Estimates, from a fitted model

For each compound: ML-estimated band gap energy [eV]; ML-estimated shear modulus [GPa]; ML-estimated thermal conductivity [W/(cm K)]
GdAl3Ga4O12: 5.88 95 0.0447
SrEu2Ge3O10: 3.40 45.0 0.0301
Ba0.15Ca0.85V4Pd3O12: 0.19 93 0.0377
O4C: 5.32 6.2 0.0313
Cd0.8Ca0.2CO3: 4.94 31.6 0.0194
Cs0.17Rb0.83SiBiS4: 2.13 13.0 0.0061
Cs3Bi2I6Br3: 2.05 6.8 0.00201
CdAg2SnS4: 1.82 15.1 0.0097
BiSeCl0.01I0.99 (Pnma): 1.33 10.9 0.0066
Ba6Zn3Cd4Co6Se19: 1.52 19.2 0.0082
Pb0.37Sn0.63Te: 0.09 23.7 0.0191
MnGeC5Cl3O5: 4.20 6.9 0.0245
BaPdS3: 1.30 16.4 0.0155
Bi3SBrO7: 3.23 24.4 0.0094
Sr3Co2S6: 1.18 25.9 0.0156
Cd0.07Zn0.93Te: 2.21 22.4 0.056
Tb0.4YLa0.6Te3 (Cmcm): 0.76 23.8 0.0082
Na2.98Li0.02Fe2Se4: 0.92 11.9 0.0200
Cs2PbI0.53Cl5.47: 2.76 6.5 0.00330
BaHg0.85Zn0.15SiS4: 3.33 18.4 0.0066
Re3C10SO10: 3.09 10.5 0.0494
BaIn4Se7: 2.08 16.3 0.0056
As3HfLi5: 1.12 34.6 0.0266
Rb3Cd2Br7: 3.98 8.2 0.0056